formula  space group  functional  hole effective mass mh* [m₀]
Ca5SnS6  C2/m  ML-r2SCAN  2.52
Na2Cr2TiS6  C2/m  ML-r2SCAN  1.22